Machine-learning estimates (not simulated directly).

## amorphous Si65Sc19Co16 oxide
ML-r2SCAN+rVV10 results
remark: a learned potential made the glass
energy of formation ΔEf: -2.97 eV atom⁻¹

## a-Ga0.7Ti0.3O1.65/GaN interface
ML-r2SCAN with hybrid band edges results
remark: a learned potential made the glass; this method failed a lab check
CBO (Ga0.7Ti0.3O1.65 relative to GaN): 1.12 eV

## BaSiFe2S6 (P1, No. 1)
ML-DFT-r2SCAN results
static relative permittivity: 14.1

## NaSrBiO3 (P21/c), at 300 K
ML-DFT-r2SCAN results
κL (isotopically pure): 2.82 W/mK

## Ir(111) on Ti-ended Ti2GaC(0001) (211 MAX structure)
ML-r2SCAN+rVV10 results
remark: this method failed a lab check
ideal work of separation (W_sep): 6.35 J/m^2

## Ca2Sc2(B2O5)(BO3)2 (C2/c, No. 15), antisite Ca on the Sc sublattice
ML-DD-RSH-CAM results
remark: further charges may be stable
acceptor ionization energy (-/0): 2.02 eV

## Pd(111) in contact with Mg2SiO4(100)
ML-r2SCAN+rVV10 with HSE06 band edges results
Schottky barrier to the conduction band: 4.12 eV

## Ca2Fe(PO4)2·4H2O (P-1), (011) surface, from the bulk band edges
ML-r2SCAN+U results
E_vac − E_VBM: 4.87 eV